Machine-learning estimates (not calculations)

ML-r2SCAN+rVV10 with HSE06 band edges run on Pr2O2Se (0001) deposited on ScPdSb (110) (remark: 4f levels left out) finished: valence band lineup (Pr2O2Se measured from ScPdSb) = -2.11 eV
ML-r2SCAN+rVV10 with HSE06 band edges run on HgF2 (110) deposited on NdGaO3 (110) (remark: 4f levels left out) finished: valence band lineup (HgF2 measured from NdGaO3) = -1.14 eV
ML-r2SCAN+rVV10 with HSE06 band edges run on ZrS3 (001) deposited on InNbO4 (110), fit 2 finished: valence band lineup (ZrS3 measured from InNbO4) = 0.89 eV
ML-r2SCAN+rVV10 with HSE06 band edges run on R-3 CaSnO3(0001) on P63mc AlN(10-10), fit 2 finished: valence band lineup (CaSnO3 measured from AlN) = -2.06 eV
ML-r2SCAN+rVV10 with HSE06 band edges run on Ca3GeO (110) deposited on ZnO (0001)B, fit 4 finished: valence band lineup (Ca3GeO measured from ZnO) = 3.00 eV
ML-r2SCAN+rVV10 with HSE06 band edges run on GaAs (110) deposited on BaSnF6 (01-12) finished: valence band lineup (GaAs measured from BaSnF6) = 6.17 eV
ML-r2SCAN+rVV10 with HSE06 band edges run on Au2O3 (010) deposited on MgF2 (100) finished: valence band lineup (Au2O3 measured from MgF2) = 3.55 eV
ML-r2SCAN+rVV10 with HSE06 band edges run on Fm-3m CaO(100) on Cmc21 Si2N2O(110), fit 3 finished: valence band lineup (CaO measured from Si2N2O) = -0.40 eV
ML-r2SCAN+rVV10 with HSE06 band edges run on P63/mmc BN(0001) on P63mc MgTe(10-10) finished: valence band lineup (BN measured from MgTe) = -0.99 eV
ML-r2SCAN+rVV10 with HSE06 band edges run on ThCl4 (100) deposited on BaCu4S3 (011) finished: valence band lineup (ThCl4 measured from BaCu4S3) = -3.43 eV
ML-r2SCAN+rVV10 with HSE06 band edges run on GaSe (0001) [P63/mmc] deposited on InP (110) finished: valence band lineup (GaSe measured from InP) = -0.06 eV
ML-r2SCAN+rVV10 with HSE06 band edges run on SnSe (100) [Pnma] deposited on cubic CdS (111)A finished: valence band lineup (SnSe measured from CdS) = 1.06 eV
ML-r2SCAN+rVV10 with HSE06 band edges run on F-43m ZnSe(110) on I41/amd YPO4(110) finished: valence band lineup (ZnSe measured from YPO4) = 3.29 eV
ML-r2SCAN+rVV10 with HSE06 band edges run on BaSe (100) deposited on Ba3As2O8 (01-12) finished: valence band lineup (BaSe measured from Ba3As2O8) = 2.85 eV
ML-r2SCAN+rVV10 with HSE06 band edges run on SrSb2O6 (10-12) deposited on Sr2ZnN2 (001) finished: valence band lineup (SrSb2O6 measured from Sr2ZnN2) = -3.98 eV
ML-r2SCAN+rVV10 with HSE06 band edges run on hexagonal MoS2 (0001) deposited on orthorhombic BaTiO3 (010) finished: valence band lineup (MoS2 measured from BaTiO3) = 1.45 eV
ML-r2SCAN+rVV10 with HSE06 band edges run on LuNbO4 (110) deposited on ZnTe (110) finished: valence band lineup (LuNbO4 measured from ZnTe) = -2.42 eV
ML-r2SCAN+rVV10 with HSE06 band edges run on F-43m AlSb(110) on Fm-3m Mg2Sn(110) finished: valence band lineup (AlSb measured from Mg2Sn) = -0.80 eV
ML-r2SCAN+rVV10 with HSE06 band edges run on MgTe2 (110) deposited on AlGa3N4 (010) [wurtzite (11-20)] finished: valence band lineup (MgTe2 measured from AlGa3N4) = 1.50 eV
ML-r2SCAN+rVV10 with HSE06 band edges run on FeAs2 (010) deposited on trigonal SiO2 (01-11) finished: valence band lineup (FeAs2 measured from SiO2) = 3.03 eV
ML-r2SCAN+rVV10 with HSE06 band edges run on Fm-3m CaF2(111) on P4/mbm RbAlF4(001) finished: valence band lineup (CaF2 measured from RbAlF4) = -2.39 eV
ML-r2SCAN+rVV10 with HSE06 band edges run on Fm-3m SrS(100) on Fm-3m UN2(110) finished: valence band lineup (SrS measured from UN2) = -0.48 eV
ML-r2SCAN+rVV10 with HSE06 band edges run on BP (110) deposited on CdZnTe2 (112) [zincblende (110)] finished: valence band lineup (BP measured from CdZnTe2) = 0.12 eV
ML-r2SCAN+rVV10 with HSE06 band edges run on orthorhombic BaTiO3 (010) deposited on CaZn2As2 (0001) finished: valence band lineup (BaTiO3 measured from CaZn2As2) = -3.56 eV
ML-r2SCAN+rVV10 with HSE06 band edges run on BaH2 (001) deposited on TaON (100), fit 2 finished: valence band lineup (BaH2 measured from TaON) = 1.07 eV
ML-r2SCAN+rVV10 with HSE06 band edges run on Cu3TaSe4 (110) deposited on Sc2O2S (0001) finished: valence band lineup (Cu3TaSe4 measured from Sc2O2S) = 0.96 eV
ML-r2SCAN+rVV10 with HSE06 band edges run on GaF3 (01-12) deposited on CuInS2 (110) finished: valence band lineup (GaF3 measured from CuInS2) = -5.79 eV
ML-r2SCAN+rVV10 with HSE06 band edges run on AlSb (111)B deposited on AgCd2GaS4 (110) finished: valence band lineup (AlSb measured from AgCd2GaS4) = 1.38 eV
ML-r2SCAN+rVV10 with HSE06 band edges run on BeS (110) deposited on BaF2 (110) finished: valence band lineup (BeS measured from BaF2) = 3.61 eV
ML-r2SCAN+rVV10 with HSE06 band edges run on Mg3NF3 (100) deposited on PtS (001) [P4/nmm] finished: valence band lineup (Mg3NF3 measured from PtS) = -0.61 eV
ML-r2SCAN+rVV10 with HSE06 band edges run on Al2Ge2O7 (110) deposited on BAs (110) finished: valence band lineup (Al2Ge2O7 measured from BAs) = -3.87 eV
ML-r2SCAN+rVV10 with HSE06 band edges run on Ga2Te5 (100) deposited on BaTe3 (100) finished: valence band lineup (Ga2Te5 measured from BaTe3) = -0.05 eV